Estimates for ideal, clean interfaces

Cmc21 Bi2GeO5(110) on P63/mmc LaSeF(10-12) was studied in ML-estimated r2SCAN+rVV10, where its ideal work of separation (W_sep) equals 1.53 J/m2.
Within ML-estimated r2SCAN+rVV10, Ru(0001)/Sr-terminated cubic perovskite-type SrVO3(001) (remark: this method has passed no lab check, and failed one on pairs that react) is found to have a separation work of 1.27 J/m2.
tetragonal TmOI(001)/cubic Ge(110) was studied in ML-estimated r2SCAN+rVV10, where its ideal work of separation (W_sep) equals 0.34 J/m2.
hexagonal WC(10-10)/hexagonal Zr3Al3C5(0001) was studied in ML-estimated r2SCAN+rVV10, where its ideal work of separation (W_sep) equals 3.9 J/m2.
Fm-3m PtIn2(111) on P6/mmm LaGa2(10-11) was studied in ML-estimated r2SCAN+rVV10, where its ideal work of separation (W_sep) equals 1.9 J/m2.
cubic AgBr(100)/rhombohedral Al2O3(0001) was studied in ML-estimated r2SCAN+rVV10, where its ideal work of separation (W_sep) equals 0.93 J/m2.
Within ML-estimated r2SCAN+rVV10, cubic YMg(111)/hexagonal V2AlC(0001) is found to have an ideal work of separation (W_sep) of 2.71 J/m2.
P63mc MgTe(10-10) on P3121 Se(10-10) was studied in ML-estimated r2SCAN+rVV10, where its ideal work of separation (W_sep) equals 0.26 J/m2.
cubic LaMg(110)/orthorhombic PbZrO3(001) was studied in ML-estimated r2SCAN+rVV10 (remark: this method failed a lab check: work of separation), where its ideal work of separation (W_sep) equals 1.56 J/m2.
tetragonal MoSi2(110)/tetragonal Cu2CdSnS4(001) was studied in ML-estimated r2SCAN+rVV10 (remark: this method failed a lab check: work of separation), where its ideal work of separation (W_sep) equals 1.28 J/m2.
Pnma TiSi(110) on R-3 MnTiO3(10-14) was studied in ML-estimated r2SCAN+rVV10 (remark: this method failed a lab check: work of separation), where its ideal work of separation (W_sep) equals 1.98 J/m2.
rock-salt NdSb(100)/α-Pa(110) was studied in ML-estimated r2SCAN+rVV10, where its ideal work of separation (W_sep) equals 1.9 J/m2.
cubic LuRh2(110)/pyrochlore Bi2Ir2O7(110) was studied in ML-estimated r2SCAN+rVV10, where its ideal work of separation (W_sep) equals 3.91 J/m2.
Within ML-estimated r2SCAN+rVV10, R-3 MgPdF6(11-20) on P4mm PbTiO3(100) is found to have an ideal work of separation (W_sep) of 1.02 J/m2.
Pnma Cr3C2(001) on Fm-3m PbS(100) was studied in ML-estimated r2SCAN+rVV10 (remark: this method failed a lab check: work of separation), where its ideal work of separation (W_sep) equals 2.36 J/m2.
413 MAX phase AlTi4N3(0001)/rhombohedral RbHoS2(0001) was studied in ML-estimated r2SCAN+rVV10 (remark: this method failed a lab check: work of separation), where its ideal work of separation (W_sep) equals 0.39 J/m2.
Within ML-estimated r2SCAN+rVV10, R-3m KTbS2(0001) on P-31m SrSb2O6(10-11) is found to have an ideal work of separation (W_sep) of 0.39 J/m2.
CoAl(110)/rhombohedral perovskite-type LaAlO3(10−10) was studied in ML-estimated r2SCAN+rVV10 (remark: this method failed a lab check: a work of adhesion's change between two substrates), where its separation work equals 1.11 J/m2.
Pbcn V2C(010) on Pnnm InS(010) was studied in ML-estimated r2SCAN+rVV10 (remark: this method failed a lab check: work of separation), where its ideal work of separation (W_sep) equals 2.89 J/m2.
Within ML-estimated r2SCAN+rVV10, Pm-3m SrMg(110) on Pm-3n W(110) is found to have an ideal work of separation (W_sep) of 2.49 J/m2.
P63/mmc Na3P(0001) on F-43m BN(111)B was studied in ML-estimated r2SCAN+rVV10, where its ideal work of separation (W_sep) equals 2.35 J/m2.
Y(0001)/rhombohedral MoB2-type MoB2(10−14) was studied in ML-estimated r2SCAN+rVV10 (remark: this method has passed no lab check, and failed one on pairs that react), where its separation work equals 3.62 J/m2.
bcc W(110)/tetragonal ZrO2(100) was studied in ML-estimated r2SCAN+rVV10 (remark: this method failed a lab check: work of separation), where its ideal work of separation (W_sep) equals 2.02 J/m2.
Cu3Au-type PaIr3(100)/cubic ScAl3(100) was studied in ML-estimated r2SCAN+rVV10, where its ideal work of separation (W_sep) equals 6.41 J/m2.
Within ML-estimated r2SCAN+rVV10, Pm-3m NdCd(100) on Pmn21 Cu2CdSiS4(010) (remark: this method failed a lab check: work of separation) is found to have an ideal work of separation (W_sep) of 2.32 J/m2.
Pnma La2TiO5(100) on Cmcm DyCl3(001) was studied in ML-estimated r2SCAN+rVV10, where its ideal work of separation (W_sep) equals 0.81 J/m2.
cubic YPd3(111)/tetragonal Bi2O2Se(112) was studied in ML-estimated r2SCAN+rVV10 (remark: this method failed a lab check: work of separation), where its ideal work of separation (W_sep) equals 1.78 J/m2.
Fddd SrN6(113) on Pmc21 InGaN2(100) [wurtzite (11-20)] was studied in ML-estimated r2SCAN+rVV10, where its ideal work of separation (W_sep) equals 0.65 J/m2.
Within ML-estimated r2SCAN+rVV10, fcc Au(110)/fcc Co(111) is found to have an ideal work of separation (W_sep) of 2.85 J/m2.
hcp Os(0001)/A15 Nb3Au(111) was studied in ML-estimated r2SCAN+rVV10, where its ideal work of separation (W_sep) equals 5.1 J/m2.
Ti(0001)/wolframite-type InTaO4(−111) was studied in ML-estimated r2SCAN+rVV10 (remark: this method failed a lab check: a work of adhesion's change between two substrates), where its separation work equals 3.61 J/m2.
cubic BaF2(110)/monoclinic LaTaO4(001) was studied in ML-estimated r2SCAN+rVV10, where its ideal work of separation (W_sep) equals 0.89 J/m2.